Estimates for ideal, clean interfaces

[ML-r²SCAN+rVV10] molybdenum monoboride (001) (I41/amd) deposited on copper niobium sulfide (100) (P-43m) (remark: this method failed a lab check: work of separation): work of separation = 1.09 J/m²
[ML-r²SCAN+rVV10] Co2FeAl(111) (Fm-3m) deposited on zirconium oxysulfide (100) (P213) (remark: this method failed a lab check: work of separation): work of separation = 2.34 J/m²
[ML-r²SCAN+rVV10] HfIr3(100) (Pm-3m) deposited on platinum digermanide (110) (Pnnm): work of separation = 3.99 J/m²
[ML-r²SCAN+rVV10] ZrRh3(111) (Pm-3m) deposited on PrMg2(111) (Fd-3m): work of separation = 3.28 J/m²